Machine-learning estimates for materials that may not exist (not first-principles results):

When Ge4As47Se43S6 glass (at.%) is calculated with ML-r²SCAN+D3 (remark: a learned potential made the glass), the energy of formation per atom is -0.02 eV atom⁻¹.

When Sr6Mg23Al [Fm-3m, no. 225] is calculated with ML-r²SCAN, quasi-harmonic to first order, the αV/3 at 300 K (r2SCAN) is 18.7 ppm/°C.

We ran ML-hybrid DFT (HSE06) on FeSb7SeS3 [P4/nmm, no. 129] and found that its predicted band-gap energy is 0.00 eV.

We ran ML-DFT (PBEsol) on ThScSn [P4/nmm] and found that its predicted band-gap energy is 0.00 eV.